1. amorphous Ga0.6Tb0.4O1.5 on 4H-SiC: ML-r2SCAN with hybrid band edges (remark: a learned potential made the glass; this method failed a lab check; 4f levels left out) electron barrier -0.41 eV
2. interface between amorphous Zn0.8Si0.2O1.2 and GaN: ML-r2SCAN with hybrid band edges (remark: a learned potential made the glass; this method failed a lab check) electron barrier 0.43 eV